This document contains no calculations or measurements, only machine-learned estimates of what each named method would give. Some random noise has been added.

Evaluating the relaxed film-substrate work of separation for the Sb(0001)/TaN-terminated ε-TaN-structured TaN(11$\bar{2}$1) interface after the addition of H at 1.33 monolayer coverage (remark: this method has passed no lab check, and failed one on pairs that react) with estimated r2SCAN+rVV10 gives 0.74 J m-2.
The binding energy (neutral defects, positive if bound) obtained with estimated HSE for a vacancy–lithium defect pair (Vac_{O}–Li_{i}) in fluorite CeO2 is 1.1 eV.
Density functional theory with estimated r²SCAN puts the relaxed work of separation (cost per unit area of detaching the film, with the impurity on the more favourable face) for NaF(001) coated with W(110), with 0.17 ML of Ti at the boundary (remark: not checked against measurements) at 0.53 J m-2.
We consider a-La$_{2}$O$_{3}$ on Ge(100) with an extra F atom between lattice sites at the interface (remark: an idealized interface; a learned potential made the glass), for which the estimated r²SCAN segregation energy per atom (most stable interface position minus a position inside the semiconductor) is -2.4 eV.
Note that the estimated r²SCAN interface segregation energy for the Sc interstitial sitting between the TiAl film and the Si(100) surface (remark: an idealized interface) is -3.1 eV.
